V-doped Al at 700 K by ML-r²SCAN => grain-boundary segregation free energy ΔG_seg -0.22 eV
Mg dissolved in Co (hcp) at 550 K by ML-r²SCAN => grain-boundary segregation free energy ΔG_seg -0.47 eV
Rh-doped Ru at 550 K by ML-r²SCAN => grain-boundary segregation free energy ΔG_seg -0.19 eV
Ca-doped Cu at 500 K by ML-r²SCAN => grain-boundary segregation free energy ΔG_seg -1.39 eV
Sn-doped Cu at 800 K by ML-r²SCAN => grain-boundary segregation free energy ΔG_seg -0.60 eV
Tc-doped Ni at 500 K by ML-r²SCAN => grain-boundary segregation free energy ΔG_seg -0.22 eV
Mg in Ru at 700 K by ML-r²SCAN => grain-boundary segregation free energy ΔG_seg -0.57 eV
La-doped Al at 800 K by ML-r²SCAN => grain-boundary segregation free energy ΔG_seg -1.79 eV
B dissolved in Co (hcp) at 550 K by ML-r²SCAN => grain-boundary segregation free energy ΔG_seg -1.32 eV
Pd-doped W at 800 K by ML-r²SCAN => grain-boundary segregation free energy ΔG_seg -1.48 eV
F-doped Pt at 500 K by ML-r²SCAN => grain-boundary segregation free energy ΔG_seg -0.66 eV
Y-doped Ti at 750 K by ML-r²SCAN => grain-boundary segregation free energy ΔG_seg -0.25 eV
B-doped Al at 900 K by ML-r²SCAN => grain-boundary segregation free energy ΔG_seg -0.75 eV
V-doped W at 400 K by ML-r²SCAN => grain-boundary segregation free energy ΔG_seg -0.23 eV
Cd in Ni at 400 K by ML-r²SCAN => grain-boundary segregation free energy ΔG_seg -0.75 eV
K-doped Ru at 900 K by ML-r²SCAN => grain-boundary segregation free energy ΔG_seg -1.68 eV